Rough figures, taken from calculations and perturbed at random.

The value we adopt for the approximate HSE06 migration energy barrier Em parallel to the (0 0 1) plane of diffusion of interstitial silicon in BeO (P6_3mc, #186, wurtzite, neutral charge state) (remark: The test that the top is a first-order saddle didn't settle) is about 0.43 eV.
System: a defect pair of aluminum at the silicon position and nitrogen at the oxygen position in zircon (ZrSiO4); functional: approximate HSE06; E(2−/1−) - E_VBM: 3.5 eV.
The conduction band step from K3OI to YScO3 for K3OI(100) [Pm-3m] with an YScO3(100) [Pnma] overlayer, according to approximate r2SCAN+rVV10 with HSE06 band edges, is 2.77 eV.
Our approximate HSE06 estimate of the E(5+/7+) - E_VBM for a defect pair of carbon at the oxygen position and nitrogen at the oxygen position in HfZrO4 (Pc, #7, alloy in an ordered configuration) (remark: the host may rearrange around C_O–N_O(+7); C_O–N_O(+7) may not be converged; C_O–N_O(+5) may not be converged; a level of C_O–N_O may be missing) is about 0.93 eV.
With exchange and correlation described by approximate HSE06, the pair binding energy (positive means attraction) for n-type limit, EF = Ec for a defect pair of lithium at the gallium position and tin at the gallium position in wurtzite GaN (P6_3mc, #186) is about 0.9 eV.
Entry for diffusion of interstitial tin in GeO2 (P4_2/mnm, #136, rutile, 4+ charge state): approximate r2SCAN migration barrier along [0 1 0] = about 2.8 eV.
Here the metastable E_CBM - E(5+/6+) for a defect pair of nitrogen at the oxygen position and an oxygen vacancy defect in anatase TiO2 (I4_1/amd, #141) (remark: a level of N_O–v_O may be missing) is given by approximate HSE06 as about 1.5 eV.
For the interface between Sc5Si3 and GaN(000-1) (remark: this method failed its lab check), the approximate r2SCAN with HSE06 band edges Schottky barrier to the conduction band is about 1.15 eV.
For a defect pair of strontium at the hafnium position and interstitial copper in monoclinic HfO2, approximate HSE06 gives the E_CBM - E(1−/0) as 2.94 eV.
[approximate r2SCAN] The solute-vacancy binding energy (positive = attractive) for the molybdenum–vacancy pair moving on the titanium sublattice in Ti (P6_3/mmc, #194, hcp) is 0.2 eV.
Evaluating the conduction band step from SrZrO3 to SrSnO3 for the SrZrO3/SrSnO3 heterojunction, strained to SrSnO3 (001) (remark: this method failed a lab check: barrier for electrons) with approximate dielectric-dependent hybrid with spin–orbit coupling gives about -1.77 eV.
The short answer is that the approximate HSE06 pair binding energy (positive means attraction) for neutral defects for a defect pair of arsenic at the silicon position and phosphorus at the germanium position in zinc-blende SiGe (F-43m, #216, alloy in an ordered configuration) (remark: As_Si–P_Ge can rearrange into a lower defect) is about 0.63 eV.
Note on Ga migration by the vacancy mechanism in La2O3 (P-3m1, hexagonal, on La's site, paired with a vacancy of La, charge -3): highest solute-jump saddle-point energy Esp with approximate HSE06 is 0.9 eV.
With exchange and correlation described by approximate r2SCAN, the metastable E(2−/1−) - E_VBM for germanium at the silicon position in β-Si3N4 (P6_3/m, #176) is about 3.40 eV.
In this work, the E(2+/3+) - E_VBM for a defect pair of scandium at the magnesium position and titanium at the magnesium position in rock-salt MgO at the approximate PBE0 level is 3.54 eV.
If approximate HSE06 is used for a defect pair of nitrogen at the oxygen position and nitrogen at the oxygen position in baddeleyite (ZrO2), the resulting pair binding energy (positive means attraction) for neutral defects is about 1.93 eV.
The approximate r2SCAN functional places the interfacial segregation energy relative to bulk In0.5Al0.5P for the Se-on-P substitutional defect at the interface of In0.5Al0.5P on (001)-oriented In0.5Ga0.5P (1.55×10¹⁴/cm²) at -0.02 eV.
